Estimates only: a machine-learned model predicted what each named method would give, and no value below is a calculation or measurement. Some random noise has been added.

With the estimated hybrid DFT (HSE06) functional, the complex binding energy (positive = bound) for neutral pair from neutral constituents for Li on Si's site next to interstitial Zr in zinc-blende SiGe (F-43m, an ordered alloy) works out to 2.5 eV.
Density functional theory with estimated DFT (r2SCAN) puts the segregation energy (minimum dopant energy over interface sites minus its energy within the semiconductor) for Ni2B on Si (111) with a single palladium interstitial at the interface (remark: an idealized interface) at about -1.2 eV.
Result for the Hf_i-Bi_Si associate in diamond cubic silicon, estimated hybrid DFT (HSE06) level, association energy (neutral pair from neutral constituents, positive means attraction): about 0.3 eV.
If estimated hybrid DFT (HSE06) is used for MoSe2 monolayer containing one nitrogen atom in place of a host Se atom and the ruthenium adatom as nearest neighbours (remark: all defects neutral), the resulting pair binding energy is 1.8 eV.
Question: For the TaV2/Si (110) heterointerface hosting substitutional arsenic (remark: an idealized interface), what is the dopant segregation energy in estimated DFT (r2SCAN)? Answer: about -1.3 eV.
